| Crystal | Symmetry | System | Method | Remark | Result |
|---|---|---|---|---|---|
| In6WO12(0001) (R-3)/SiO2(01-11) (P3221) interface, lattice match 3 | - | - | ML-r2SCAN+rVV10 | this method failed a lab check | work of separation 2.03 J m-2 |
| (001)-oriented tetragonal ZnIn2SnSb4 surface | #121 | from the bulk band edges | ML-r2SCAN+rVV10 | - | IP 4.45 eV |
| orthorhombic PbSbTeSeI | #62 | - | ML-r2SCAN+rVV10 | - | m_e* 0.32 m0 |
| non-crystalline 56Lu2O3·44Y2O3 | - | - | ML-r2SCAN+rVV10 | a learned potential made the glass | formation energy per atom -3.75 eV/atom |
| film of KAuO2(001) (Pmmm) on SrTiO3(100) (Pm-3m) | - | - | ML-r2SCAN+rVV10 with HSE06 band edges | - | valence band offset (KAuO2 relative to SrTiO3) 1.75 eV |
| RbNiF3 | Pm-3m | (110) surface, from the bulk band edges | ML-HSE06 | - | IP 9.01 eV |
| (111)-oriented tetragonal Sc3Al2In surface | #123 | - | ML-r2SCAN | - | electron work function 3.88 eV |
| monoclinic C14H16O3 | #11 | carbon-site lithium, in the growth that favours it most | ML-r2SCAN with HSE06 band edges | further charges may be stable | formation energy for E_F in the middle of the band gap 2.12 eV |